Surrogate-model predictions

Within surrogate DFT-HSE06, vanadium at an interstitial site next to vanadium at an interstitial site in m-hafnium oxide is found to have a binding energy of the complex for n-type limit, EF = Ec (isolated defects minus complex) of 0.55 eV.